Estimated by a model fitted to DFT

monoclinic HfO2, Nb at a site normally held by Hf directly beside the Ti-on-Hf substitution; ML-HSE06; energy gain upon Nb_Hf(-1) + Ti_Hf(-2) → Nb_Hf–Ti_Hf(-3): -0.35 eV